# A fitted model's guesses for real and hypothetical materials (not first-principles results)

With ML-r2SCAN, we obtain for the (111) surface of monoclinic cesium barium aluminum fluoride CsBaAlF6 (space group P2_1/c) a VBM depth below vacuum of 7.72 eV. Calculations on the (010) surface of K2GdBr5 (space group Pnma) with ML-r2SCAN yield a VBM depth below vacuum of 6.24 eV.